Estimated by a model fitted to DFT

When substitutional In on the W site immediately neighbouring a single Lu atom replacing W in bulk 2H-WSe2 is calculated with estimated HSE06, the energy lowering upon pairing, In_W(-1) + Lu_W(0) → In_W–Lu_W(-1) is 0.63 eV. When an Ag_Si substitution next to a Li atom at an interstitial site in diamond cubic Si is calculated with surrogate HSE06, the fixed-charge binding energy (q = -1) is 1.2 eV. We ran ML-estimated HSE06 on the 1NN complex of the Mg_Si substitutional defect with F on the C sublattice in 4H-SiC (P63mc) and found that its binding energy (positive if they attract) (Fermi level at the valence band's top) is 2.17 eV. We ran ML-predicted HSE06 on the nearest-neighbour configuration of the As_O substitutional defect and one Si atom in place of a host Zn atom in wurtzite ZnO and found that its binding energy associated with As_O(0) + Si_Zn(+2) → As_O–Si_Zn(+2) is 0.39 eV. When the nearest-neighbour configuration of interstitial Cl and Sr substituting for Zn in zinc-blende ZnS (F-43m) is calculated with ML-HSE06, the energy released by the reaction Sr_Zn(0) + Cl_i(0) → Sr_Zn–Cl_i(0) is 0.4 eV. We ran estimated HSE06 on the first-neighbour pair formed by a single Se atom replacing N and interstitial N in beta-Si3N4 (P63/m) and found that its binding energy (attraction positive) for Se_N(+1) + N_i(-3) → Se_N–N_i(-2) is 2.61 eV. When As in place of one Si atom paired with Sc in place of one Si atom in low quartz (SiO2) is calculated with ML-estimated HSE06, the binding energy of the neutral pair is 4.47 eV. We ran ML-HSE06 on Nb on Ga's site next to interstitial N in zinc-blende GaSb and found that its pair binding energy at total charge +1 is 0.29 eV.